ZrHf2Pd4Sb4 in I-42m; ML-r2SCAN meta-GGA; static dielectric constant: 19.6